Estimates from a network trained on simulations for materials that may not exist (not calculations).

When the Li<sub>2</sub>O (111)/SnTe (100) interface is calculated with ML-r²SCAN+rVV10 (remark: this method failed a lab check), the interfacial work of separation is 0.34 J m⁻².

When the NdOBr (001)/CuPN<sub>2</sub> (100) interface, coincidence cell 3 is calculated with ML-r²SCAN+rVV10 (remark: this method failed a lab check), the interfacial work of separation is 0.34 J m⁻².

When the Pr (0001)/K<sub>3</sub>Sb (10-10) interface is calculated with ML-r²SCAN+rVV10 (remark: this method failed a lab check), the interfacial work of separation is 0.56 J m⁻².

When the Au (111)/FeSi (100) interface is calculated with ML-r²SCAN+rVV10 (remark: this method failed a lab check), the interfacial work of separation is 2.69 J m⁻².

We ran ML-r²SCAN+rVV10 on the rhombohedral InSe (0001)/Cs<sub>2</sub>ZrCl<sub>6</sub> (111) interface (remark: this method failed a lab check) and found that its interfacial work of separation is 0.19 J m⁻².

We ran ML-r²SCAN+rVV10 on the Na (100)/Sr<sub>2</sub>Bi<sub>2</sub>O<sub>5</sub> (10-1) (P2<sub>1</sub>/c) interface (remark: this method failed a lab check) and found that its interfacial work of separation is 0.70 J m⁻².

When the Sr<sub>3</sub>BiN (110)/TiO<sub>2</sub> (100) (P4<sub>2</sub>/mnm) interface is calculated with ML-r²SCAN+rVV10 (remark: this method failed a lab check), the interfacial work of separation is 0.93 J m⁻².

When the TiN (100)/Ta<sub>2</sub>O<sub>5</sub> (110) interface is calculated with ML-r²SCAN+rVV10 (remark: this method failed a lab check), the interfacial work of separation is 1.28 J m⁻².

When the Li<sub>3</sub>N (10-10)/Hf<sub>3</sub>Si<sub>2</sub> (100) interface is calculated with ML-r²SCAN+rVV10 (remark: this method failed a lab check), the interfacial work of separation is 2.20 J m⁻².

When the Pd<sub>2</sub>Si (11-21)/NbP (101) interface is calculated with ML-r²SCAN+rVV10 (remark: this method failed a lab check), the interfacial work of separation is 2.79 J m⁻².

When R-3m LiRhO2(10-14) on Fm-3m SrTe(100), fit 2 is calculated with ML-r²SCAN+rVV10 (remark: this method failed a lab check), the interfacial work of separation is 0.95 J m⁻².

When the ZrC (100)/LaRu<sub>2</sub> (110) interface is calculated with ML-r²SCAN+rVV10 (remark: this method failed a lab check), the interfacial work of separation is 2.98 J m⁻².

When Pnma Ir3Si4(100) on Fm-3m ZrO2(110) is calculated with ML-r²SCAN+rVV10 (remark: this method failed a lab check), the interfacial work of separation is 2.27 J m⁻².

When the NbGe<sub>2</sub> (10-10)/CaO<sub>2</sub> (001) interface is calculated with ML-r²SCAN+rVV10 (remark: this method failed a lab check), the interfacial work of separation is 4.72 J m⁻².

When the Cu (111)/CaS (100) interface is calculated with ML-r²SCAN+rVV10 (remark: this method failed a lab check), the interfacial work of separation is 0.93 J m⁻².

When the SiSe<sub>2</sub> (110)/PdP<sub>2</sub>O<sub>6</sub> (010) interface is calculated with ML-r²SCAN+rVV10 (remark: this method failed a lab check), the interfacial work of separation is 0.22 J m⁻².

When the SrNb<sub>2</sub>O<sub>6</sub> (010)/PtSn (10-10) interface is calculated with ML-r²SCAN+rVV10 (remark: this method failed a lab check), the interfacial work of separation is 0.72 J m⁻².

We ran ML-r²SCAN+rVV10 on the CoSi<sub>2</sub> (111)/Sb<sub>2</sub>Te (0001) interface (remark: this method failed a lab check) and found that its interfacial work of separation is 0.81 J m⁻².

We ran ML-r²SCAN+rVV10 on the TlBiTe<sub>2</sub> (10-14)/NaErS<sub>2</sub> (10-14) interface (remark: this method failed a lab check) and found that its interfacial work of separation is 0.49 J m⁻².

When the AlF<sub>3</sub> (01-12)/Ni<sub>2</sub>B (101) interface is calculated with ML-r²SCAN+rVV10 (remark: this method failed a lab check), the interfacial work of separation is 0.69 J m⁻².

When the Ca<sub>2</sub>Sn (001)/Ag<sub>2</sub>O (110) interface is calculated with ML-r²SCAN+rVV10 (remark: this method failed a lab check), the interfacial work of separation is 3.33 J m⁻².

We ran ML-r²SCAN+rVV10 on the Sc<sub>2</sub>S<sub>3</sub> (001)/CuGaSe<sub>2</sub> (110) interface (remark: this method failed a lab check) and found that its interfacial work of separation is 0.91 J m⁻².

We ran ML-r²SCAN+rVV10 on the TiAl (110)/NaCl (100) interface (remark: this method failed a lab check) and found that its interfacial work of separation is 0.43 J m⁻².

We ran ML-r²SCAN+rVV10 on the Ag (110)/TiAlN<sub>2</sub> (001) [rock salt (100)] interface (remark: this method failed a lab check) and found that its interfacial work of separation is 1.69 J m⁻².

We ran ML-r²SCAN+rVV10 on the GaSb (100)/MgB<sub>7</sub> (010) interface (remark: this method failed a lab check) and found that its interfacial work of separation is 1.96 J m⁻².

We ran ML-r²SCAN+rVV10 on Fm-3m Pt(110) on R-3m CuAlO2(01-12) (remark: this method failed a lab check) and found that its interfacial work of separation is 1.56 J m⁻².

We ran ML-r²SCAN+rVV10 on Pa-3 PtP2(110) on P-3m1 ZrTe2(0001) (remark: this method failed a lab check) and found that its interfacial work of separation is 0.50 J m⁻².

We ran ML-r²SCAN+rVV10 on Pnma Sb2Se3(101) on F-43m InAs(100), fit 4 (remark: this method failed a lab check) and found that its interfacial work of separation is 0.49 J m⁻².

We ran ML-r²SCAN+rVV10 on Pn-3m SiC2N4(100) on P21/c MoO2(10-1) (remark: this method failed a lab check) and found that its interfacial work of separation is 1.53 J m⁻².

We ran ML-r²SCAN+rVV10 on Ia-3 Y2O3(110) on Fm-3m TbTe(100) (remark: this method failed a lab check) and found that its interfacial work of separation is 1.06 J m⁻².

When P63/mmc La(0001) on P63/mmc PtSn(10-10) is calculated with ML-r²SCAN+rVV10 (remark: this method failed a lab check), the interfacial work of separation is 2.59 J m⁻².

When the TaO<sub>2</sub> (100)/FeS<sub>2</sub> (100) interface is calculated with ML-r²SCAN+rVV10 (remark: this method failed a lab check), the interfacial work of separation is 1.35 J m⁻².